Task: estimate the ML-HSE result for Te replacing C (TeC) in triclinic C17H14FIO2S (P-1) (remark: further charges may be stable).
Answer: transition level above valence band (+1/0) 0.8 eV

Q: What does ML-HSE give for H at an interstitial site (H(i)) in monoclinic titanium dioxide (P2_1/c) (remark: further charges may be stable)?
A: The transition level above valence band (+1/0) is 3.3 eV.

Task: estimate the ML-HSE result for P on Se's site in CsPSe2 (Pbca) (remark: further charges may be stable).
Answer: transition level above valence band (+1/0) 0.5 eV

Q: What does ML-DD-RSH-CAM give for a Sb-on-O antisite (SbO) in orthorhombic Sr2SbO2(PO4) (Cmc2_1) (remark: further charges may be stable)?
A: The transition level above valence band (+1/0) is 2.8 eV.

Q: What does ML-HSE give for N on O's site in Lu2Si2O7 (C2/m) (remark: further charges may be stable)?
A: The transition level above valence band (+1/0) is 1.4 eV.

Q: What does ML-DD-RSH-CAM give for a Sc self-interstitial (Sc(i)) in tetragonal Ca3ScN3 (P4/mmm) (remark: further charges may be stable)?
A: The transition level above valence band (+1/0) is 1.8 eV.

Task: estimate the ML-HSE result for S on Hg's site in HgBeS2 (Pna21) (remark: further charges may be stable).
Answer: transition level above valence band (+1/0) 0.7 eV

Q: What does ML-HSE give for a Ca self-interstitial (Ca(i)) in trigonal CaMg2(PO4)2 (P-3) (remark: further charges may be stable)?
A: The transition level above valence band (+1/0) is 6.0 eV.

Task: estimate the ML-HSE result for a Se self-interstitial (Se(i)) in orthorhombic RbBa2GaSe4 (Pnma) (remark: further charges may be stable).
Answer: transition level above valence band (+1/0) 0.4 eV

Task: estimate the ML-r2SCAN with HSE06 band edges result for N replacing O (NO) in monoclinic ordered Hf0.5Zr0.5O2 (P2_1) (remark: further charges may be stable).
Answer: transition level above valence band (+1/0) 1.8 eV

Task: estimate the ML-r2SCAN+rVV10 with HSE06 band edges result for a Sc self-interstitial (Sc(i)) in monoclinic Ba3ScBi3 (C2/m) (remark: further charges may be stable).
Answer: transition level above valence band (+1/0) 1.1 eV

Task: estimate the ML-r2SCAN with HSE06 band edges result for Mg replacing Cu (MgCu) in tetragonal CuBSe2 (I-42d) (remark: further charges may be stable).
Answer: transition level above valence band (+1/0) 2.3 eV